Predictions of a model fitted to DFT for real and hypothetical materials:

With ML-r2SCAN+rVV10 with HSE06 band edges, we obtain for Pd(001) deposited on Hf-terminated SrHfO3(101) an E_c − E_F at the interface of 3.25 eV.
Calculations on a-(TiO2)0.573(SiO2)0.346(B2O3)0.081 with ML-r²SCAN (remark: a learned potential made the glass) yield a static dielectric constant ε_0 of 10.8.
With ML-r2SCAN+rVV10, we obtain for amorphous Zr53Bi34Ti13 oxide (remark: a learned potential made the glass) a per-atom formation energy of -2.91 eV/atom.
Calculations on Y4Sc2Se3S2O5 (Amm2) (at 300 K) with ML-r²SCAN yield a κ_L (isotopically pure) of 4.8 W/m-K.
Calculations on oxygen vacancy diffusion in Zr6TiGeO16 (P21/c) (ion charge: -2, path: the easiest) with ML-r2SCAN on a learned potential's paths yield a migration barrier of 0.82 eV.
With ML-r2SCAN+rVV10 with HSE06 band edges, we obtain for a substitutional nitrogen impurity at the oxygen site in WO(P2O7) (C2/m) (remark: further charges may be stable) a (−1/0) charge transition level above the VBM of 1.65 eV.
With ML-r2SCAN+rVV10, we obtain for a-Ge26Si2Te35S37 (at.%) (remark: a learned potential made the glass) an E-modulus of 18.3 GPa.
Calculations on KSr2Ta3O10 (P4/mmm) with ML-HSE06, on the structure from r2SCAN yield an electronic dielectric constant of 3.73.
With ML-HSE06 + SOC, we obtain for In0.3125Ga0.6875As0.25P0.75/ZnS0.3125Se0.4375Te0.25, coherently strained to (110)-oriented GaAs (remark: this method failed a lab check) a band offset VBM(first layer) − VBM(second layer) of 0.33 eV.
Calculations on Ti3NbAl4 (Amm2) with ML-r²SCAN yield a K_0 of 126 GPa.
With ML-r²SCAN, we obtain for ThZr7O16(01-1) (P1) a surface energy of 1.26 J m⁻².
Calculations on aluminum in tungsten at 450 K with ML-r²SCAN yield an intergranular segregation free energy of -0.58 eV.